Output of a DFT surrogate for materials that may not exist (not first-principles results)

When triclinic Gd2H30C25I8 [P-1] is calculated with ML-r²SCAN+rVV10, the predicted band gap is 1.67 eV. When orthorhombic KPrCdS3 [Cmcm] is calculated with ML-r²SCAN+rVV10 (remark: 4f levels left out), the predicted band gap is 2.87 eV.